Estimates for ideal, clean interfaces

Compound; Functional; Remark; Result
Fm-3m ThN(100) on P6422 TaSi2(10-11); ML-r²SCAN+rVV10; -; work of separation (WoS) 2.19 J/m²
Ni(111)/YSi(111) interface; ML-r²SCAN+rVV10; this method has passed no lab check, and failed one on pairs that react; interfacial cleavage energy 3.37 J/m²
tetragonal Cu2CdGeSe4(001) on rhombohedral CuAlO2(01-12); ML-r²SCAN+rVV10; -; work of separation (WoS) 0.59 J/m²
rhombohedral InSe(0001) on γ-Ca2GeO4(100); ML-r²SCAN+rVV10; -; work of separation (WoS) 0.35 J/m²
MgCu2-type YPt2(110) on chalcopyrite AgInTe2(110); ML-r²SCAN+rVV10; this method failed a lab check: work of separation; work of separation (WoS) 1.96 J/m²
hexagonal AuSn(10-11) on cubic YPd3(100); ML-r²SCAN+rVV10; -; work of separation (WoS) 2.79 J/m²
cubic LaZn(110) on tetragonal SrAu2O4(112); ML-r²SCAN+rVV10; this method failed a lab check: work of separation; work of separation (WoS) 5.06 J/m²
I4/mmm TiAl3(001) on P42/mnm IrO2(110); ML-r²SCAN+rVV10; -; work of separation (WoS) 4.76 J/m²
Cmcm ZrSi2(001) on I-42d CdSnAs2(110); ML-r²SCAN+rVV10; this method failed a lab check: work of separation; work of separation (WoS) 1.3 J/m²
hexagonal Ru(10-11) on cubic FeCo(110); ML-r²SCAN+rVV10; -; work of separation (WoS) 5 J/m²
pyrite-type PdAs2(100) on cubic SrZrO3(100); ML-r²SCAN+rVV10; this method failed a lab check: work of separation; work of separation (WoS) 0.93 J/m²
Fm-3m NaCl(100) on P42/nmc ZrO2(100); ML-r²SCAN+rVV10; -; work of separation (WoS) 0.5 J/m²